Surrogate-model predictions

Formula & Space group & Case & Theory & Result \\
\hline
monoclinic HfO2 & P21/c & Ca on Hf's site next to Ca on Hf's site & ML-HSE06 & binding energy (positive if they attract) (between neutral defects) 0.58 eV \\
α-quartz SiO2 & - & interstitial K next to interstitial Li & estimated HSE06 & binding energy (attraction positive) for K_i(-1) + Li_i(+1) → K_i–Li_i(0) 2.09 eV \\
wurtzite GaN & - & nearest-neighbor pair of zirconium substituting for gallium and substitutional phosphorus on the nitrogen sublattice & ML-HSE06 & energy released by the reaction P_N(0) + Zr_Ga(+1) → P_N–Zr_Ga(+1) -0.21 eV \\
4H-SiC & - & interstitial Cl and the F-on-C substitution on neighbouring sites & ML-estimated HSE06 & binding energy at E_F = the valence band's top -0.01 eV \\
α-Al2O3 & - & Sc_Al substitution next to Si in place of one Al atom & surrogate HSE06 & binding energy of the complex formed via Sc_Al(0) + Si_Al(-3) → Sc_Al–Si_Al(-3) 1.18 eV \\
Hf0.5Zr0.5O2 in hafnia's polar orthorhombic form, with Hf and Zr in alternate (001) planes & - & La on the Hf site beside As replacing a Zr atom & ML-predicted HSE06 & binding energy associated with As_Zr(-3) + La_Hf(-1) → As_Zr–La_Hf(-4) 0.02 eV \\
wurtzite AlN & - & Fe on Al's site next to a vacancy of N & ML-predicted HSE06 & binding energy (positive if they attract) (Fe_Al(-1) + v_N(-1) → Fe_Al–v_N(-2)) 1.5 eV \\
diamond cubic Si & Fd-3m & extra, interstitial Co atom paired with an O_i interstitial & estimated HSE06 & binding energy of the neutral pair 0.39 eV \\
monoclinic ZrO2 & - & P at a Zr site beside In on the Zr site & ML-HSE06 & stabilization energy of the pair in In_Zr(-1) + P_Zr(+1) → In_Zr–P_Zr(0) 0.5 eV \\